# ML estimates for real and hypothetical materials

According to ML-r2SCAN+rVV10 and r2SCAN, Ag2ZnSnSe2S2 in #99 has a largest longitudinal e of 0.23 C/m².
At the ML-r2SCAN with HSE06 band edges level, Nb3In on ZnSe(001) (remark: this method failed a lab check) shows a hole barrier of 1.21 eV.